Estimates for ideal, clean interfaces

Pm-3m NdHg(110) on P63mc GaN(10-10)
functional: ML-predicted r2SCAN+rVV10
remark: this method failed a lab check: work of separation
work of separation (WoS): 2.4 J/m2

GaF3(11-20) (R-3c)/MoTe2(0001) (P6_3/mmc) interface
functional: ML-predicted r2SCAN+rVV10
work of separation (WoS): 0.3 J/m2

B2O3(01-11) (P3_121)/NbBO4(110) (I4_1/amd) interface
functional: ML-predicted r2SCAN+rVV10
work of separation (WoS): 0.4 J/m2

DyH2(111) (Fm-3m)/BaAg2(121) (Imma) interface
functional: ML-predicted r2SCAN+rVV10
work of separation (WoS): 1.2 J/m2